Surrogate-model predictions

monoclinic hafnium dioxide [P21/c, No. 14], hafnium self-interstitial next to barium at the hafnium position / ML-predicted hybrid DFT (HSE06) (remark: shallow levels aren't counted) / (+1/0) thermodynamic transition level below the conduction band edge: 1.48 eV